Compound, Symmetry, Case, Theory, Remark, Result
NaHSO4, P21/c, -, ML-r2SCAN+rVV10, without LO-TO splitting, highest optical phonon frequency at Γ 3191 cm-1
ZnRuF7, Imma, (110) face, ML-r2SCAN+rVV10, -, surface energy σ 0.2 J m-2
amorphous 50ZrO2-50BaO (mol%), -, -, ML-r2SCAN+rVV10, a learned potential made the glass, mass density (ρ) 5.3 g/cc
Cu2HgY2S5, Cm, -, ML-DFT-r2SCAN, without LO-TO splitting, highest optical phonon frequency at Γ 341 cm-1
amorphous 59.3La2O3-30.5MgO-10.2Al2O3 (mol%), -, -, ML-DFT-r2SCAN, a learned potential made the glass, predicted E_gap (incl. tail states) 3.8 eV
Zn2SnGeN4, Pmn2_1, (021) face, ML-DFT-r2SCAN, -, ionisation energy 5.5 eV
PH2F3, Cmc2_1, "(100) face, from the bulk band edges", ML-DFT-HSE06, -, ionisation energy 9.0 eV
Sr7Al4Ga4NiO23, Pm, -, ML-r2SCAN+U, -, ΔEf -2.6 eV per atom
amorphous As7Sb69Te24, -, -, ML-r2SCAN+rVV10, a learned potential made the glass, Young's modulus 27 GPa
MoSe2 monolayer in contact with TiSe2, -, -, ML-r2SCAN+rVV10, -, unrelaxed W_sep 0.3 J m-2
Co2Si on a SiGe(100) substrate, -, -, ML-r2SCAN with HSE06 band edges, this method failed a lab check, Schottky barrier Φn 0.7 eV
Cu(111) on La2SiO5(100) (X1 oxyorthosilicate structure), -, -, ML-r2SCAN+rVV10 with HSE06 band edges, -, Schottky barrier Φn 2.9 eV